Q: What does ML-r2SCAN+rVV10 give for BL As2O3 (remark: this method failed a lab check)?
A: The separation work is 0.285 J/m².

Task: estimate the ML-DFT (r2SCAN) result for Er5Ir3Sn2 (P4/mmm) (remark: 4f levels left out).
Answer: predicted electronic band gap 0.00 eV

Task: estimate the ML-DFT (r2SCAN) result for SmLu2Bi3 (P-3m1).
Answer: room-temperature resistivity 25.4 μΩ·cm

Task: estimate the ML-DFT (r2SCAN) result for YInS3 (R-3).
Answer: bulk modulus B 77 GPa

Task: estimate the ML-r2SCAN+rVV10 result for cubic Fe (100)/pyrochlore Bi2Ru2O7 (100) (remark: this method failed a lab check).
Answer: interface separation energy 2.78 J/m²

Q: What does ML-r2SCAN+rVV10 give for Pa2In5Au3Br20 (C2/c)?
A: The predicted electronic band gap is 1.12 eV.

Task: estimate the ML-BEEF-vdW, on RPBE's structures result for a (104)-oriented MgCuPo4 surface (P4/mmm).
Answer: BEEF-vdW hydrogen adsorption energy E_ads 0.35 eV

Task: estimate the ML-RPBE result for the (010) surface of ZrAlMo (Cmcm).
Answer: RPBE-calculated hydrogen adsorption energy ΔE_H* -0.53 eV

Task: estimate the ML-r2SCAN on a learned potential's paths result for V_Ca migration in calcium orthogermanate (P2_1/c) (ion charge: 2, path: the easiest).
Answer: E_mig 1.31 eV

Task: estimate the ML-RPBE result for the (0001) surface of Ba2VGe5 (R-3m).
Answer: energy of adsorption of OH (GGA-RPBE) -1.08 eV

Task: estimate the ML model of the study of a defect (r2SCAN, against HSE06's band edges) result for a F-for-O substitution (FO) in Y3ScO5S (R3m) (remark: further charges may be stable).
Answer: defect formation energy at mid-gap under the most favorable growth conditions -0.94 eV

Q: What does ML-DFT (r2SCAN) give for Rh2Au (P-3m1)?
A: The bulk modulus B is 222 GPa.

Task: estimate the ML-vdW-DF-cx result for Y5AlS4 (I4/m).
Answer: ΔHf -1.82 eV per atom

Task: estimate the ML-HSE06+SOC result for MgTe/AlSb on CdTe(001) (remark: this method failed a lab check).
Answer: VBM of MgTe relative to AlSb -1.32 eV

Q: What does ML-r2SCAN+rVV10 on a learned potential's paths give for S migration by the interstitial mechanism in Sr2CuUS5 (Cmc21) (path: the easiest)?
A: The E_mig is 0.45 eV.

Task: estimate the ML-r2SCAN+rVV10 result for amorphous N67Al33 at 3.029 g/cm³ (remark: a learned potential made the glass).
Answer: Young modulus 399 GPa